Crystal & Symmetry & Method & Phonon free energy F$_{ph}$(200 K) [meV atom⁻¹] \\
\hline
Ba$_{2}$SiTe$_{2}$S$_{2}$ & P2$_{1}$/m & ML-r2SCAN+rVV10 & -1.3 \\
bismuth copper platinum oxide (Bi$_{2}$CuPtO$_{6}$) & P2$_{1}$/c & ML-DFT-r2SCAN & 39.8 \\
Na2InGaO4 & P4322 & ML-r2SCAN+U & 47.8 \\
CuAl2Cr3Se8 & R3m & ML-DFT-r2SCAN & 15.2 \\